Estimated by a model fitted to DFT

Formula, Space group, Case, Functional, Remark, Result
diamond cubic Si, Fd-3m, O on the Si site next to Pt on the Si site, ML-predicted HSE06, -, binding energy in the neutral charge state 1.95 eV
HfO2, Pca21, "N interstitial [+3], polar orthorhombic", ML-estimated r2SCAN, -, energy barrier for diffusion (excluding formation) 0.9 eV
2H-MoS2, P63/mmc, In_Mo-Mn_Mo complex, ML-predicted HSE06, -, energy gain upon In_Mo(-1) + Mn_Mo(+1) → In_Mo–Mn_Mo(0) 0.46 eV
cubic CeO2, -, N_O-Mn_i pair, ML-estimated HSE06, -, fixed-charge binding energy for N_O(-1) + Mn_i(+2) → N_O–Mn_i(+1) 1.15 eV
wurtzite GaN, P63mc, Sc_Ga-Y_Ga pair, ML-estimated HSE06, -, binding energy with the Fermi level at the conduction band's bottom 0 eV
zinc-blende GaP, F-43m, S substituting for P with the F_P substitutional defect as its nearest neighbour, estimated HSE06, -, complex binding energy for total charge +1 0.57 eV
germanium, -, "extra, interstitial H atom beside a Cl_i interstitial", estimated HSE06, -, binding energy (positive if they attract) (Cl_i(+1) + H_i(-1) → Cl_i–H_i(0)) 1.39 eV
AlN, P63mc, "O migration by the interstitial mechanism, wurtzite, charge +2", ML-estimated r2SCAN, -, diffusion barrier 2.28 eV
α-quartz SiO2, P3221, interstitial F next to interstitial Li, ML-estimated HSE06, -, pair binding energy (F_i(0) + Li_i(+1) → F_i–Li_i(+1)) 0.21 eV
SnO2, P42/mnm, "vacancy-mediated C diffusion, rutile, on Sn's site, paired with a vacancy of Sn, charge -4", ML-predicted HSE06, -, migration energy 2.76 eV
SiC, F-43m, "migration of interstitial Hf, 3C, charge +1", ML-estimated r2SCAN, -, energy barrier for diffusion (excluding formation) 1.8 eV
InGaZnO4, P2/m, "P_In-Ta_In pair, an ordered alloy", ML-estimated HSE06, -, binding energy of the neutral pair 0.48 eV
Si2N2O, Cmc21, Mg_Si-Te_O pair, ML-predicted HSE06, -, binding energy of the complex formed via Mg_Si(+1) + Te_O(+1) → Mg_Si–Te_O(+2) 4.43 eV
α-Al2O3, -, Zn_Al substitution paired with a Cl_i interstitial, ML-HSE06, -, binding energy (positive if they attract) (Zn_Al(-1) + Cl_i(0) → Zn_Al–Cl_i(-1)) 0.43 eV
tetragonal SrTiO3, -, lithium substituting for strontium next to substitutional titanium on the strontium sublattice, ML-estimated HSE06, shallow levels aren't counted, +1/0 thermodynamic level (from VBM) 2.81 eV
BN, F-43m, W_B-H_i complex, ML-predicted HSE06, -, binding energy of the +2 complex 1.07 eV